Machine-learning estimates, not calculations

{"formula": "MgO", "sg": "Fm-3m", "case": "substitutional Re on the Mg sublattice next to a N_i interstitial", "xc": "ML-HSE06", "remark": "shallow levels aren't counted", "0/-1 level relative to the VBM [eV]": 5.39}
{"formula": "wurtzite AlN", "case": "manganese at an aluminum site paired with a lithium atom at an interstitial site", "xc": "ML-HSE06", "energy lowering upon pairing, Mn_Al(0) + Li_i(+1) → Mn_Al–Li_i(+1) [eV]": 0.26}
{"formula": "hexagonal La2O3", "case": "extra, interstitial O atom beside a Mo atom occupying a La site", "xc": "estimated HSE06", "energy released by the reaction Mo_La(-1) + O_i(-2) → Mo_La–O_i(-3) [eV]": 0.39}
{"formula": "zinc-blende SiGe", "case": "complex of a S_Ge substitution and an oxygen atom at an interstitial site, an ordered alloy", "xc": "estimated HSE06", "association energy for S_Ge(0) + O_i(0) → S_Ge–O_i(0) [eV]": 0.71}
{"formula": "α-Al2O3", "case": "Ti_Al substitution beside iron substituting for aluminum", "xc": "ML-estimated HSE06", "remark": "shallow levels aren't counted", "distance of the 0/-1 level below the conduction band [eV]": 3.56}
{"formula": "zinc-blende GaAs", "case": "Ga replacing an As atom next to Sc on the Ga site", "xc": "ML-predicted HSE06", "remark": "shallow levels aren't counted", "ε(0/-1) measured down from the conduction band edge [eV]": 0.77}
{"formula": "c-Si", "case": "Ag atom occupying a Si site next to a C interstitial", "xc": "estimated HSE06", "binding energy in the neutral charge state [eV]": 1.44}
{"formula": "ZrSiO4", "sg": "I41/amd", "case": "As_Zr-Be_Si complex", "xc": "ML-estimated HSE06", "binding energy (attraction positive) for As_Zr(+1) + Be_Si(0) → As_Zr–Be_Si(+1) [eV]": 0.79}
{"formula": "SiC", "case": "diffusing As interstitials carrying total charge +1, 4H", "xc": "ML-predicted HSE06", "activation energy for migration [eV]": 2}
{"formula": "LiTaO3", "sg": "R3c", "case": "Hf(i) in charge state +2, rhombohedral", "xc": "ML-r2SCAN", "energy barrier for diffusion (excluding formation) [eV]": 1.97}
{"formula": "bixbyite Y2O3", "case": "Ga_Y-Se_O pair", "xc": "ML-predicted HSE06", "remark": "shallow levels aren't counted", "+2/0 charge-state transition energy above the VBM [eV]": 1.53}
{"formula": "HfZrO4", "sg": "Pc", "case": "substitutional Mn on the Zr sublattice next to a Ti_Zr substitution, an ordered alloy", "xc": "surrogate HSE06", "remark": "shallow levels aren't counted", "+2/+1 charge-state transition energy above the VBM [eV]": 0.62}
{"formula": "bulk 2H-MoS2", "case": "N on S's site next to a vacancy of Mo", "xc": "ML-HSE06", "remark": "shallow levels aren't counted", "transition level above valence band (-2/-3) [eV]": 1.27}
{"formula": "GaSb", "sg": "F-43m", "case": "Mo interstitial carrying total charge +2, zinc-blende", "xc": "surrogate r2SCAN", "migration barrier [eV]": 0.96}
{"formula": "Cu", "sg": "Fm-3m", "case": "Cr_Cu + V_Cu complex, fcc", "xc": "ML-predicted r2SCAN", "migration barrier [eV]": 0.79}
{"formula": "alpha-quartz SiO2", "sg": "P3221", "case": "phosphorus on the silicon site beside silver on the silicon site", "xc": "surrogate HSE06", "remark": "shallow levels aren't counted", "ε(0/-1) − E_V [eV]": 2.48}
{"formula": "monoclinic Ga2O3", "case": "first-neighbour pair formed by Na on the Ga sublattice and C at a site normally held by O", "xc": "ML-estimated HSE06", "binding energy (Fermi level at mid-gap) [eV]": 4.08}
{"formula": "zinc-blende GaP", "case": "F at a P site paired with an In atom occupying a Ga site", "xc": "ML-estimated HSE06", "binding energy (positive if they attract) (F_P(+2) + In_Ga(0) → F_P–In_Ga(+2)) [eV]": 0.34}
{"formula": "diamond", "case": "Si occupying one C site directly beside an extra Li atom between lattice sites", "xc": "estimated HSE06", "energy lowering upon pairing, Si_C(0) + Li_i(0) → Si_C–Li_i(0) [eV]": 0.49}
{"formula": "fluorite CaF2", "case": "substitutional C on the F site and the Mn interstitial on neighbouring sites", "xc": "estimated HSE06", "remark": "shallow levels aren't counted", "transition level below conduction band (-1/-2) [eV]": 1.38}
{"formula": "zinc-blende InP", "sg": "F-43m", "case": "Ca substituting for In with the Ga_P substitutional defect as its nearest neighbour", "xc": "ML-HSE06", "remark": "shallow levels aren't counted", "+1/0 level, VBM-referenced [eV]": 0.39}
{"formula": "bulk hexagonal BN", "case": "nearest-neighbor pair of magnesium at a boron site and a Cl_N substitution", "xc": "ML-predicted HSE06", "remark": "shallow levels aren't counted", "transition level below conduction band (0/-1) [eV]": 0.7}
{"formula": "ZnO", "sg": "P63mc", "case": "Lu migration by the interstitial mechanism, wurtzite, charge +3", "xc": "ML-predicted r2SCAN", "rate-limiting migration barrier [eV]": 1.18}
{"formula": "bixbyite In2O3", "sg": "Ia-3", "case": "arsenic replacing an indium atom next to magnesium replacing an indium atom", "xc": "ML-predicted HSE06", "defect-pair binding energy for As_In(+2) + Mg_In(-1) → As_In–Mg_In(+1) [eV]": 0.96}